## face-centered cubic aluminum, dilute limit of Ge doping
ML-r2SCAN meta-GGA results
heat of solution with respect to the pure elemental solute: 0.68 eV

## Ni (nickel) in Fm-3m, cubic, dilute limit of Ru doping
ML-r2SCAN meta-GGA results
heat of solution with respect to the pure elemental solute: 0.54 eV

## La (lanthanum) in Fm-3m, cubic, dilute limit of Si doping
ML-r2SCAN meta-GGA results
heat of solution with respect to the pure elemental solute: -1.01 eV

## Sb (antimony) in R-3m, rhombohedral, dilute limit of Si doping
ML-r2SCAN+rVV10 results
heat of solution with respect to the pure elemental solute: 0.69 eV

## Bi in R-3m, dilute Ga solute
ML-r2SCAN+rVV10 results
heat of solution with respect to the pure elemental solute: 0.59 eV

## fcc rhodium, dilute limit of Sc doping
ML-r2SCAN meta-GGA results
heat of solution with respect to the pure elemental solute: -2.36 eV

## body-centered tetragonal indium, dilute limit of Hf doping
ML-r2SCAN meta-GGA results
heat of solution with respect to the pure elemental solute: 0.12 eV

## Sn (tin) in I41/amd, tetragonal, dilute limit of Si doping
ML-r2SCAN meta-GGA results
heat of solution with respect to the pure elemental solute: 0.95 eV